Estimated by a model fitted to DFT

Formula  Symmetry  System  Functional  Result
m-hafnia  -  Ba–Sr defect pair (BaHf–SrHf)  estimated HSE  binding energy (positive if they attract) (Ba_Hf(-2) + Sr_Hf(-2) → Ba_Hf–Sr_Hf(-4)) -0.38 eV
monoclinic zirconium dioxide  P2_1/c, No. 14  Sc–Fe defect pair (Sc_Zr–Fe_i)  surrogate HSE  binding energy (positive if they attract) (Fermi level at the conduction band's bottom) 0.02 eV